Neural-network predictions for possibly hypothetical materials:

1. NiAsPO₆ (P4₂/mnm, tetragonal): ML-r2SCAN+U Young's modulus (Y) 333 GPa
2. MnIr3Cu4 (Immm): ML-r2SCAN meta-GGA Young's modulus (Y) 222 GPa